Al3Ca on top of a-Al2O3, with 2 interfacial O atoms per nm²
functional: ML-r2SCAN
remark: a learned potential made the glass
work of adhesion W_ad for rigid separation: 1.93 J/m2

largely disordered LaMo on top of a-Al2O3
functional: ML-r2SCAN
remark: a learned potential made the glass
work of adhesion W_ad for rigid separation: 3.41 J/m2

Pt3Au on top of a-HfO2
functional: ML-r2SCAN
remark: a learned potential made the glass
work of adhesion W_ad for rigid separation: 1.22 J/m2

crystalline Nb3AgC4 on top of a-ZrO2
functional: ML-r2SCAN
remark: a learned potential made the glass
work of adhesion W_ad for rigid separation: 1.67 J/m2

largely disordered BeTi on amorphous Al2O3 with 7 O/nm² between them
functional: ML-r2SCAN
remark: a learned potential made the glass
work of adhesion W_ad for rigid separation: 2.49 J/m2

crystalline Cr3Nb on top of a-Al2O3, with 4.5 interfacial O atoms per nm²
functional: ML-r2SCAN
remark: a learned potential made the glass
work of adhesion W_ad for rigid separation: 2.17 J/m2

Mn3Al on top of a-ZrO2, with 7 interfacial O atoms per nm²
functional: ML-r2SCAN
remark: a learned potential made the glass
work of adhesion W_ad for rigid separation: 3.02 J/m2

crystalline Ir3ZrC4 on amorphous Al2O3 with 7 O/nm² between them
functional: ML-r2SCAN
remark: a learned potential made the glass
work of adhesion W_ad for rigid separation: 1.97 J/m2

Ru on top of a-SiO2
functional: ML-r2SCAN
remark: a learned potential made the glass
work of adhesion W_ad for rigid separation: 0.88 J/m2

OsRu on top of a-Al2O3
functional: ML-r2SCAN
remark: a learned potential made the glass
work of adhesion W_ad for rigid separation: 1.67 J/m2

crystalline Nb3Si on top of a-Al2O3, with 7 interfacial O atoms per nm²
functional: ML-r2SCAN
remark: a learned potential made the glass
work of adhesion W_ad for rigid separation: 2.04 J/m2

Nb3Pb on top of a-HfSiO4, with 7 interfacial O atoms per nm²
functional: ML-r2SCAN
remark: a learned potential made the glass
work of adhesion W_ad for rigid separation: 1.38 J/m2

Ta3Ag on amorphous Al2O3
functional: ML-r2SCAN
remark: a learned potential made the glass
work of adhesion W_ad for rigid separation: 1.54 J/m2

largely disordered RhZr on top of a-Al2O3
functional: ML-r2SCAN
remark: a learned potential made the glass
work of adhesion W_ad for rigid separation: 3.72 J/m2

crystalline MoTiC2 on top of a-Al2O3, with 2 interfacial O atoms per nm²
functional: ML-r2SCAN
remark: a learned potential made the glass
work of adhesion W_ad for rigid separation: 2.24 J/m2

W3Mg on top of a-HfO2
functional: ML-r2SCAN
remark: a learned potential made the glass
work of adhesion W_ad for rigid separation: 2.44 J/m2

Pt3Tl on top of a-SiO2
functional: ML-r2SCAN
remark: a learned potential made the glass
work of adhesion W_ad for rigid separation: 0.17 J/m2

crystalline Zr3Pb on amorphous Al2O3
functional: ML-r2SCAN
remark: a learned potential made the glass
work of adhesion W_ad for rigid separation: 2.87 J/m2

NbEr on top of a-SiO2
functional: ML-r2SCAN
remark: a learned potential made the glass
work of adhesion W_ad for rigid separation: 2.92 J/m2

crystalline TlPd on top of a-ZrO2
functional: ML-r2SCAN
remark: a learned potential made the glass
work of adhesion W_ad for rigid separation: 0.32 J/m2

crystalline Mo3WC4 on amorphous Al2O3
functional: ML-r2SCAN
remark: a learned potential made the glass
work of adhesion W_ad for rigid separation: 0.88 J/m2

crystalline Mo3W on top of a-Al2O3, with 4.5 interfacial O atoms per nm²
functional: ML-r2SCAN
remark: a learned potential made the glass
work of adhesion W_ad for rigid separation: 1.92 J/m2

Zr3Mn on top of a-Al2O3
functional: ML-r2SCAN
remark: a learned potential made the glass
work of adhesion W_ad for rigid separation: 3.48 J/m2

Mg3Be on top of a-Al2O3, with 7 interfacial O atoms per nm²
functional: ML-r2SCAN
remark: a learned potential made the glass
work of adhesion W_ad for rigid separation: 2.76 J/m2

crystalline TiYC2 on amorphous ZrO2 with 4.5 O/nm² between them
functional: ML-r2SCAN
remark: a learned potential made the glass
work of adhesion W_ad for rigid separation: 4.08 J/m2

crystalline Ta3WC4 on top of a-ZrO2
functional: ML-r2SCAN
remark: a learned potential made the glass
work of adhesion W_ad for rigid separation: 2.03 J/m2

crystalline Hf3TaC4 on top of a-ZrO2
functional: ML-r2SCAN
remark: a learned potential made the glass
work of adhesion W_ad for rigid separation: 2.15 J/m2

ZrCr on top of a-Al2O3
functional: ML-r2SCAN
remark: a learned potential made the glass
work of adhesion W_ad for rigid separation: 3.33 J/m2

crystalline RuTi on amorphous Al2O3
functional: ML-r2SCAN
remark: a learned potential made the glass
work of adhesion W_ad for rigid separation: 3.46 J/m2

Pt3Pd on top of a-ZrO2, with 4.5 interfacial O atoms per nm²
functional: ML-r2SCAN
remark: a learned potential made the glass
work of adhesion W_ad for rigid separation: 2.15 J/m2

crystalline Ni3Al on top of a-HfSiO4, with 2 interfacial O atoms per nm²
functional: ML-r2SCAN
remark: a learned potential made the glass
work of adhesion W_ad for rigid separation: 1.40 J/m2

crystalline Ta3AgN4 on top of a-Al2O3, with 4.5 interfacial O atoms per nm²
functional: ML-r2SCAN
remark: a learned potential made the glass
work of adhesion W_ad for rigid separation: 3.78 J/m2